Surrogate-model predictions for known or invented materials (not calculations):

diamond(110) with a ZrGe overlayer / ML-r2SCAN / interface energy: 3.6 J/m²
monolayer GaS on Al(100) / ML-r²SCAN+rVV10 with HSE06 band edges (remark: this method failed a lab check) / electron barrier: 0.8 eV
NbRh3 on CdS(0001) / ML-r²SCAN with HSE06 band edges (remark: this method failed a lab check) / electron barrier: 0.0 eV
Gd<sub>2</sub>TaMo<sub>4</sub>O<sub>13</sub>(013) surface (Amm2), from the bulk band edges / ML-r2SCAN / ionization potential: 5.0 eV
Ca<sub>3</sub>Ga<sub>4</sub>O<sub>9</sub> (Cmm2) / ML-PBEsol+U / static permittivity: 11
single-layer Bi<sub>2</sub>Te<sub>3</sub>/Rh(111) interface / ML-r²SCAN+rVV10 with HSE06 band edges (remark: this method failed a lab check) / electron barrier: -0.6 eV
AlIr<sub>6</sub>O<sub>3</sub> (P6<sub>3</sub>/mmc) / ML-r2SCAN / energy of formation: -0.6 eV per atom
Li<sub>2</sub>Te(111) (Fm-3m)/BaTiO<sub>3</sub>(100) (P4mm) / ML-r²SCAN+rVV10 with HSE06 band edges / valence offset (film less substrate): 2.7 eV
V<sub>4</sub>In<sub>23</sub> (P6<sub>3</sub>/mmc), In–V exchange defect, charge: 0 / ML-r2SCAN / energy to exchange two nearby atoms: 1.6 eV
NaZnAsO<sub>4</sub>·2H<sub>2</sub>O (P-1) / ML-r²SCANh / predicted band gap: 5.1 eV
CdSe(10-10) with an YIn overlayer / ML-r2SCAN / interface energy: -1.6 J/m²
Ta<sub>3</sub>Ru<sub>4</sub>Cu (Im-3m) / ML-r2SCAN / plasma frequency: 3.1 eV
calcium zirconium sulfide (CaZrS<sub>3</sub>) (Pnma), (120) surface / ML-r²SCAN+rVV10 / ionization potential: 6.2 eV
gold (Au), dilute Rh dopant / ML-r2SCAN / heat of solution from its element: 0.5 eV
ScTiVO4 (P41) / ML-r²SCAN+U / predicted band gap: 1.2 eV
Ti<sub>2</sub>InS (P6<sub>3</sub>/mmc) / ML-HSE06 / energy of formation: -1.0 eV per atom
InAlAs<sub>2</sub>(001) with a NbB overlayer / ML-r²SCAN with HSE06 band edges (remark: this method failed a lab check) / electron barrier: 0.6 eV
sodium cyanamide (Na<sub>2</sub>CN<sub>2</sub>) (I4/mmm) / ML-r2SCAN / mean linear thermal expansion at 300 K: 25 ppm/K
a-Nb<sub>0.63</sub>Hf<sub>0.37</sub>O<sub>0.439</sub>N<sub>1.25</sub> / ML-r²SCAN+rVV10 (remark: a learned potential made the glass) / density: 7.0 g/cm³
TiPtCuZn(310) surface (F-43m) / ML-r2SCAN / surface energy: 1.9 J/m²
Ba<sub>3</sub>Sm<sub>2</sub>V<sub>3</sub>O<sub>13</sub> (P-1) / ML-r²SCAN+U, with HSE06's ε∞ / static permittivity: 16
Sr<sub>8</sub>CdSiAg<sub>2</sub>O<sub>13</sub> (Pc), neutral O vacancy defect, μ_O at the O-rich limit / ML-r²SCAN+rVV10 / defect formation energy: 1.5 eV
SnPbS<sub>2</sub> (Fm-3m), As on the S site / ML-r²SCAN+rVV10 with HSE06 band edges (remark: further charges may be stable) / transition level above valence band (0/-1): 0.0 eV
a-Ge<sub>18</sub>Sb<sub>45</sub>Se<sub>37</sub> / ML-r²SCAN+rVV10 (remark: a learned potential made the glass) / Young's modulus: 27 GPa
In2As4S19 (C2), (201) surface / ML-r²SCAN+rVV10 / ionization potential: 5.9 eV
KLaTi2O6 (C2/c) / ML-r2SCAN / hole mass: 5 m_e
Al<sub>2</sub>SbAs(201) surface (C2/m), from the bulk band edges / ML-r²SCAN+rVV10 / ionization potential: 5.2 eV
single-layer SnS<sub>2</sub>/ZrSiS interface / ML-r²SCAN+rVV10 with HSE06 band edges (remark: this method failed a lab check) / electron barrier: 0.3 eV
K<sub>2</sub>ZnSnO<sub>3</sub> (P2<sub>1</sub>3), K vacancy defect / ML-r²SCAN with HSE06 band edges (remark: further charges may be stable) / transition level above valence band (0/-1): 0.6 eV
Ti3Mo2 (I4/mmm), (211) surface / ML-r²SCAN+rVV10 / surface energy: 2.6 J/m²
Ti3Ge (P63/mmc), (10-10) surface / ML-r2SCAN / work function: 4.2 eV
YZn(110) (Pm-3m)/SnSe(010) (Cmcm) / ML-r²SCAN+rVV10 (remark: this method failed a lab check) / work of separation: 1.6 J/m²